{"formula": "In0.1875Al0.3125Ga0.5As/GaP0.0625Sb0.9375 interface (substrate: In0.75Ga0.25P(001))", "xc": "ML-HSE06 + spin-orbit coupling", "remark": "this method failed a lab check", "valence-band offset (In0.1875Al0.3125Ga0.5As minus GaP0.0625Sb0.9375) [eV]": -1.06}